Machine-learning estimates, not calculations

Crystal  Method  W_sep [J/m2]
film of hexagonal La (0001) on hexagonal Hf5Si3 (10-10)  ML-predicted r2SCAN+rVV10  2.75
film of hexagonal Ni3N (0001) on rhombohedral Pt2Te3 (0001)  ML-predicted r2SCAN+rVV10  1.97